{"formula": "zirconium aluminum telluride Zr6AlTe2", "sg": "P-62m", "xc": "ML-r2SCAN", "cohesive energy [eV/atom]": 5.32}
{"formula": "Zr2TaTi3CrIr", "sg": "Cm", "xc": "ML-r2SCAN", "cohesive energy [eV/atom]": 5.76}
{"formula": "NaGaAgBS4", "sg": "P-1", "xc": "ML-r2SCAN+rVV10", "cohesive energy [eV/atom]": 3.96}
{"formula": "cesium zirconium neptunium sulfide Cs3ZrNp2S6", "sg": "C2/m", "xc": "ML-r2SCAN+rVV10", "cohesive energy [eV/atom]": 4.93}
{"formula": "strontium cobalt aluminum germanide Sr2Co3Al4Ge", "sg": "P-4m2", "xc": "ML-r2SCAN", "cohesive energy [eV/atom]": 3.82}
{"formula": "UMn3Sb2", "sg": "I4mm", "xc": "ML-r2SCAN", "cohesive energy [eV/atom]": 3.63}
{"formula": "Zr6PtY", "sg": "Pm-3", "xc": "ML-r2SCAN", "cohesive energy [eV/atom]": 5.77}
{"formula": "europium niobium rhodium oxide Eu6NbRh2O3", "sg": "P2_1/c", "xc": "ML-r2SCAN", "cohesive energy [eV/atom]": 5.02}
{"formula": "K4Th2Si8Ir7Pd", "sg": "I4/mmm", "xc": "ML-r2SCAN", "cohesive energy [eV/atom]": 5.65}
{"formula": "RhAl2Zn intermetallic", "sg": "I-4m2", "xc": "ML-r2SCAN", "cohesive energy [eV/atom]": 4.09}
{"formula": "BaCaBe2Si2", "sg": "P-3m1", "xc": "ML-r2SCAN", "cohesive energy [eV/atom]": 3.78}
{"formula": "ScCaCu2Al intermetallic", "sg": "R-3", "xc": "ML-r2SCAN", "cohesive energy [eV/atom]": 3.75}
{"formula": "La2Hf6Zr3O21", "sg": "Cm", "xc": "ML-r2SCAN", "cohesive energy [eV/atom]": 7.63}
{"formula": "Ga4P2Te3", "sg": "Fdd2", "xc": "ML-r2SCAN+rVV10", "cohesive energy [eV/atom]": 3.32}
{"formula": "lithium strontium tin selenide Li2SrSnSe4", "sg": "I-4", "xc": "ML-r2SCAN+rVV10", "cohesive energy [eV/atom]": 3.74}
{"formula": "thallium bismuth telluride Tl2Bi2Te", "sg": "R-3m", "xc": "ML-r2SCAN+rVV10", "cohesive energy [eV/atom]": 2.57}
{"formula": "Rh5ZnSc4 intermetallic", "sg": "P4/mmm", "xc": "ML-r2SCAN", "cohesive energy [eV/atom]": 5.54}
{"formula": "NaTi3ReFe2AlBi", "sg": "I-4m2", "xc": "ML-r2SCAN", "cohesive energy [eV/atom]": 4.43}
{"formula": "sodium silver aluminum phosphide Na2AgAlP2", "sg": "Ibam", "xc": "ML-r2SCAN", "cohesive energy [eV/atom]": 3.09}
{"formula": "NaLi6Cd8B18F2", "sg": "P3m1", "xc": "ML-r2SCAN", "cohesive energy [eV/atom]": 4.30}
{"formula": "K3Rh(PO4)2", "sg": "C2/m", "xc": "ML-r2SCAN", "cohesive energy [eV/atom]": 4.90}
{"formula": "CaMgInSn intermetallic", "sg": "P6_3mc", "xc": "ML-r2SCAN", "cohesive energy [eV/atom]": 2.77}
{"formula": "Tl2ZnGeSe4", "sg": "I-42m", "xc": "ML-r2SCAN+rVV10", "cohesive energy [eV/atom]": 3.18}
{"formula": "Ba5Zr3Nb9Cu10 intermetallic", "sg": "C2/m", "xc": "ML-r2SCAN", "cohesive energy [eV/atom]": 4.52}
{"formula": "YB3C3", "sg": "P-62m", "xc": "ML-r2SCAN", "cohesive energy [eV/atom]": 6.88}
{"formula": "YPd2Mg3 intermetallic", "sg": "C2/c", "xc": "ML-r2SCAN", "cohesive energy [eV/atom]": 3.48}
{"formula": "Zr3Nb17In3Mo6Pd3", "sg": "Pn-3", "xc": "ML-r2SCAN+rVV10", "cohesive energy [eV/atom]": 6.08}
{"formula": "O2Sn5", "sg": "C2/c", "xc": "ML-r2SCAN", "cohesive energy [eV/atom]": 3.81}
{"formula": "magnesium zinc nitride Mg2ZnN2", "sg": "R-3m", "xc": "ML-r2SCAN", "cohesive energy [eV/atom]": 3.49}
{"formula": "ScIn intermetallic", "sg": "Pm-3m", "xc": "ML-r2SCAN", "cohesive energy [eV/atom]": 3.69}
{"formula": "nickel rhodium selenide Ni2RhSe4", "sg": "Imma", "xc": "ML-r2SCAN", "cohesive energy [eV/atom]": 3.96}
{"formula": "Nb3Co2Si5", "sg": "P212121", "xc": "ML-r2SCAN", "cohesive energy [eV/atom]": 5.78}